Estimated by a model fitted to DFT

crystal  space group  case  method  result
SiC  -  +2 state of Hf in interstitial configuration, 4H  ML-predicted HSE06  activation energy for migration 2.13 eV
HfO2  -  interstitial Al atoms carrying total charge +1, monoclinic  ML-estimated HSE06  rate-limiting migration barrier 2.53 eV
TiO2  -  diffusing Re interstitials carrying total charge +2, anatase  estimated r2SCAN  migration barrier 1.67 eV
ZnO  P63mc  Pd_int(+3), wurtzite  ML-r2SCAN  activation energy for migration 0.93 eV